# Predictions of a model fitted to DFT for possibly hypothetical materials (not calculations)

Y3AlBi4Cl8O8 [P-1], Bi and Y on each other's sites, charge: 0; ML-r²SCAN; energy required to interchange two atoms on nearby lattice sites 0.59 eV
Bi<sub>2</sub>SSe<sub>2</sub> [R-3m], single Bi ↔ Se site swap, charge: 0; ML-r2SCAN+rVV10; energy required to interchange two atoms on nearby lattice sites 2.42 eV
YTe [Fm-3m], Te and Y on each other's sites, charge: 0; ML-r2SCAN+rVV10; energy required to interchange two atoms on nearby lattice sites 6.33 eV
Cr2ZnC [P63/mmc], Zn and Cr on each other's sites, charge: 0; ML-r²SCAN; energy required to interchange two atoms on nearby lattice sites 2.07 eV
Au<sub>3</sub>Ga<sub>2</sub>Mg<sub>3</sub> [C2/m], single Ga ↔ Au site swap, charge: 0; ML-r²SCAN; energy required to interchange two atoms on nearby lattice sites 0.33 eV
As<sub>2</sub>InO<sub>8</sub>Sc [I-4m2], single As ↔ In site swap, charge: 0; ML-r²SCAN; energy required to interchange two atoms on nearby lattice sites 3.64 eV
Ac<sub>3</sub>AlNiS<sub>8</sub>Sn [C2], single Al ↔ Ni site swap, charge: 0; ML-r²SCAN; energy required to interchange two atoms on nearby lattice sites 0.91 eV
Be<sub>2</sub>O<sub>8</sub>Si<sub>3</sub> [P4<sub>3</sub>32], single Si ↔ Be site swap, charge: 0; ML-r²SCAN; energy required to interchange two atoms on nearby lattice sites 2.84 eV
Y3MgIn5 [P-62m], In and Mg on each other's sites, charge: 0; ML-r²SCAN; energy required to interchange two atoms on nearby lattice sites 0.52 eV
Ca4AsSbTe [Cmcm], As and Te on each other's sites, charge: 0; ML-r2SCAN+rVV10; energy required to interchange two atoms on nearby lattice sites 0.08 eV
S<sub>4</sub>V<sub>3</sub> [R-3], single V ↔ S site swap, charge: 0; ML-r²SCAN; energy required to interchange two atoms on nearby lattice sites 7.06 eV
SSnZr [P4/nmm], single Sn ↔ S site swap, charge: 0; ML-r²SCAN; energy required to interchange two atoms on nearby lattice sites 2.77 eV
BC<sub>4</sub>N<sub>4</sub>Rb [P-43m], single B ↔ Rb site swap, charge: 0; ML-r²SCAN; energy required to interchange two atoms on nearby lattice sites 7.13 eV
ZrMn2CP [Cmcm], Zr and Mn on each other's sites, charge: 0; ML-r²SCAN; energy required to interchange two atoms on nearby lattice sites 2.63 eV
CaPtAs [Pnma], As and Ca on each other's sites, charge: 0; ML-r²SCAN; energy required to interchange two atoms on nearby lattice sites 3.33 eV
MgRuSn<sub>4</sub> [I4/mcm], single Mg ↔ Sn site swap, charge: 0; ML-r²SCAN; energy required to interchange two atoms on nearby lattice sites 1.17 eV